Surrogate-model predictions

Crystal & Theory & Remark & Result \\
\hline
cubic LaSb (100) deposited on cubic Ge (100) & surrogate r2SCAN+rVV10 & this method failed a lab check: work of separation & interface separation energy 1.14 J m-2 \\
Sn (100) bonded to Nb₂C (011̄2) & surrogate r2SCAN+rVV10 & this method has passed no lab check, and failed one on pairs that react & work of interfacial separation per unit area 2.46 J m-2 \\
fluorite-type PtIn₂ (110) deposited on antifluorite Na₂Te (110) & surrogate r2SCAN+rVV10 & this method failed a lab check: work of separation & interface separation energy 0.71 J m-2 \\
fluorite-type PtIn₂ (111) deposited on hexagonal Ti₂InN (0001) & surrogate r2SCAN+rVV10 & - & interface separation energy 2.98 J m-2 \\
Ag(001) on CoSi2(110) (fluorite structure) & surrogate r2SCAN+rVV10 & this method has passed no lab check, and failed one on pairs that react & work of interfacial separation per unit area 2.28 J m-2 \\
hexagonal HfB₂ (101̄1) deposited on cubic YH₂ (110) & surrogate r2SCAN+rVV10 & - & interface separation energy 2 J m-2 \\
R-3m Sb2Te3(0001) on I-42m Zr3GeO8(001) & surrogate r2SCAN+rVV10 & - & interface separation energy 0.33 J m-2 \\
Pm-3m SmRh(111) on Pnnm FeSe2(001) & surrogate r2SCAN+rVV10 & this method failed a lab check: work of separation & interface separation energy 2.63 J m-2 \\
Sn(100) on Si-ended CoSi(111) (FeSi structure) & surrogate r2SCAN+rVV10 & this method has passed no lab check, and failed one on pairs that react & work of interfacial separation per unit area 2.16 J m-2 \\
I-4 Ni3P(110) on Fm-3m KCl(110) & surrogate r2SCAN+rVV10 & this method failed a lab check: work of separation & interface separation energy 0.54 J m-2 \\
Fddd TiSi2(111) on Fm-3m GdSb(100) & surrogate r2SCAN+rVV10 & - & interface separation energy 1.48 J m-2 \\
orthorhombic CuTe (001) deposited on tetragonal MgH₂ (110) & surrogate r2SCAN+rVV10 & this method failed a lab check: work of separation & interface separation energy 0.17 J m-2 \\
cubic YPt₃ (100) deposited on tetragonal Ba₄Sb₂O (001) & surrogate r2SCAN+rVV10 & this method failed a lab check: work of separation & interface separation energy 1.81 J m-2 \\
monoclinic YTaO₄ (001) deposited on monoclinic As₂Te₃ (001) & surrogate r2SCAN+rVV10 & - & interface separation energy 0.41 J m-2 \\
cubic BaSnO₃ (100) deposited on cubic CuBr (100) & surrogate r2SCAN+rVV10 & - & interface separation energy 0.86 J m-2 \\
AlB2-type YbSi₂ (112̄0) deposited on face-centered cubic Rh (111) & surrogate r2SCAN+rVV10 & - & interface separation energy 3.97 J m-2 \\
Pm-3m HoTl(110) on P4/mbm Hf3Si2(100) & surrogate r2SCAN+rVV10 & - & interface separation energy 2.71 J m-2 \\
orthorhombic ScSi (001) deposited on tetragonal FePt (101) & surrogate r2SCAN+rVV10 & - & interface separation energy 3.05 J m-2 \\
R-3m PdCoO2(01-12) on I4/mmm WSi2(101) & surrogate r2SCAN+rVV10 & - & interface separation energy 2.52 J m-2 \\
bct In (001) deposited on AlB2-type YbSi₂ (112̄1) & surrogate r2SCAN+rVV10 & - & interface separation energy 1.14 J m-2 \\
orthorhombic AlInN₂ (010) [wurtzite (10-10)] deposited on monoclinic ScAl₃N₄ (010) [wurtzite (11-20)] & surrogate r2SCAN+rVV10 & - & interface separation energy 1.85 J m-2 \\
cubic HfW₂ (111) deposited on tetragonal CoPt (101) & surrogate r2SCAN+rVV10 & - & interface separation energy 5.22 J m-2 \\
hexagonal MoP (0001) deposited on hexagonal Li₃P (0001) & surrogate r2SCAN+rVV10 & this method failed a lab check: work of separation & interface separation energy 1.87 J m-2 \\
body-centered cubic V (110) deposited on rhombohedral Pd₂₀Te₇ (011̄2) & surrogate r2SCAN+rVV10 & - & interface separation energy 3.87 J m-2 \\
cubic Mg₂Sn (110) deposited on tetragonal AgTcO₄ (112) & surrogate r2SCAN+rVV10 & - & interface separation energy 1.72 J m-2 \\
hexagonal C (0001) deposited on orthorhombic CaAg (111) & surrogate r2SCAN+rVV10 & - & interface separation energy 0.52 J m-2 \\
cubic RhSi (100) deposited on face-centered cubic Ni (110) & surrogate r2SCAN+rVV10 & - & interface separation energy 4.2 J m-2 \\
tetragonal TiH₂ (101) deposited on monoclinic CuAl (101̄) & surrogate r2SCAN+rVV10 & - & interface separation energy 1.88 J m-2 \\
cubic Fe₃O₄ (100) deposited on tetragonal SrNb₄O₆ (001) & surrogate r2SCAN+rVV10 & - & interface separation energy 1.91 J m-2 \\
D03-ordered Fe₃Al (100) deposited on orthorhombic LaAsTe (001) & surrogate r2SCAN+rVV10 & this method failed a lab check: work of separation & interface separation energy 1.82 J m-2 \\
Rh (001) bonded to Ta-terminated Ta₂B (001) & surrogate r2SCAN+rVV10 & this method has passed no lab check, and failed one on pairs that react & work of interfacial separation per unit area 6.15 J m-2 \\
rhombohedral RbTmO₂ (0001) deposited on cubic Rb₂Se (111) & surrogate r2SCAN+rVV10 & - & interface separation energy 0.47 J m-2 \\